Formula; Theory; Remark; ΦBn [eV]
HfGe/β-Ga2O3(010) Schottky junction; ML-r2SCAN with HSE06 band edges; this method failed a lab check; 0.1